{"formula": "ZnO(0001) with a LaSe overlayer", "xc": "ML-r2SCAN with HSE06 band edges", "remark": "this method failed a lab check", "φBp [eV]": 3.1}
{"formula": "SeO2(100) [P42/mbc]/BeTe(110) [F-43m] interface", "xc": "ML-r2SCAN+rVV10", "interface dipole Δ [eV]": 0.0}
{"formula": "Na2LiTlI6", "sg": "R3, No. 146", "xc": "ML-r2SCAN+rVV10", "predicted spin-orbit-corrected direct band-gap energy [eV]": 0.9}
{"formula": "ordered Na0.25Li1.75ThCl6", "sg": "Pbcm, No. 57", "xc": "ML-r2SCAN+rVV10", "energy separation between the two lowest conduction bands [eV]": 0.0}
{"formula": "ZrV3O9", "sg": "Cc, No. 9", "xc": "ML-r2SCAN+U", "constant-volume specific heat (Cv, 298 K) [J/g·K]": 0.61}
{"formula": "Y13Ta3", "sg": "Amm2, No. 38", "xc": "ML-r²SCAN", "Drude plasma energy (maximum over directions) [eV]": 1.8}
{"formula": "Sc2Ir5Sb", "sg": "Pbam, No. 55", "xc": "ML-r²SCAN", "average imaginary part of the interband relative permittivity (800–2500 nm)": 35}
{"formula": "FeB4 on Cd2SeTe(001)", "xc": "ML-r2SCAN with HSE06 band edges", "remark": "this method failed a lab check", "φBp [eV]": 1.1}